Properties predicted by machine learning:

Calculations on La$_{3}$InI$_{9}$Br$_{3}$ (P4$_{2}$/mcm) with ML-r²SCAN and r²SCAN+rVV10 yield a clamped-ion dielectric permittivity ε(∞) of 4.5.
Calculations on SrNdAgO3 (Cmc21) with ML-r2SCAN yield a clamped-ion permittivity ε$_{∞}$ computed with the r2SCAN functional of 4.2.
With ML-HSE06, we obtain for Ac$_{2}$NiCrO$_{6}$ (C2/m) a clamped-ion dielectric permittivity ε(∞) of 5.9.
Calculations on BiB$_{2}$O$_{4}$Br (P$\bar{1}$) with ML-HSE06 yield a clamped-ion dielectric permittivity ε(∞) of 3.7.
Calculations on MgNi$_{2}$(PO$_{4}$)$_{2}$ (C2/c) with ML-HSE06 yield a clamped-ion dielectric permittivity ε(∞) of 3.0.
Calculations on TbMg2Sc3O8 (P1) with ML-r2SCAN yield a clamped-ion dielectric permittivity ε(∞) of 3.9.
Calculations on Y7MoSi8O28 (P1) with ML-r²SCANh yield a clamped-ion dielectric permittivity ε(∞) of 3.2.
With ML-r2SCAN, we obtain for YPO3 (R3m) a clamped-ion dielectric permittivity ε(∞) of 2.9.